Er5Pd2Te2 (space group Cmce), (100) surface by ML-r2SCAN+rVV10 -> E_vac − EF 3.79 eV
interface of β-Al₀.₂₅In₀.₅Ga₁.₂₅O₃ with β-(Lu₀.₁₂₅Ga₀.₈₇₅)₂O₃ on β-Ga₂O₃(010) by an ML model of a dielectric-dependent hybrid with spin–orbit coupling (remark: this method failed a lab check) -> valence band lineup (first layer measured from the second layer) 0.10 eV
a-Ti₁₇.₅La₁₃.₉Si₄.₃O₆₄.₃ by an ML model of a learned potential -> dens. 5.01 g cm⁻³
CoMo2Ir (space group I4/mmm) by ML-r²SCAN -> ħω_p 6.03 eV
CsRbGeSe₂Te (space group C2/m) by ML-r²SCAN -> effective mass of electrons 1.10 m0
Lu/diamond(001) Schottky contact by ML-r²SCAN -> interfacial energy 1.78 J/m2
Ca₄Sb₂O (001) surface (space group I4/mmm) by ML-r2SCAN+rVV10 -> VBM depth below vacuum 3.85 eV
amorphous S40Sb16Se44 by an ML model of a learned potential -> dens. 3.84 g cm⁻³
ordered Ga₀.₂Al₀.₈N (101̄) surface (space group P2₁) by ML-r²SCAN -> γ_surf 2.30 J/m2
interface of SrZr₀.₇₅Ti₀.₂₅O₃ with BaTiO₃ on LSAT(001) by an ML model of a dielectric-dependent hybrid with spin–orbit coupling (remark: this method failed a lab check) -> conduction band lineup (second layer measured from the first layer) -0.99 eV
Mo(100) [Im3̄m] contact on SnO₂(110) [P4₂/mnm] by ML-r2SCAN+rVV10 with HSE06 band edges (remark: this method failed a lab check) -> ΦBn -0.37 eV
Ag4CdSi2S7 (space group I-42m) by ML-r²SCAN (remark: without LO-TO splitting) -> highest phonon wavenumber at q = 0 (without LO–TO splitting) 539 cm⁻¹
RbTl3Cu4O4 (space group C2) by ML-r2SCAN+U, without spin-orbit coupling, averaged at 300 K, over all directions -> average hole effective mass 2.03 m0
Sr₁₄O₁₅ (space group P1̄) by ML-r2SCAN+U -> compression modulus 87 GPa
amorphous zirconium-scandium-selenium (43 at.% Zr, 26 at.% Sc and 31 at.% Se) by ML-r2SCAN+rVV10 (remark: a learned potential made the glass) -> dens. 5.45 g cm⁻³
a-Ti₂₁Si₁₂.₃O₆₆.₇ by ML-r2SCAN+rVV10 (remark: a learned potential made the glass) -> dens. 3.13 g cm⁻³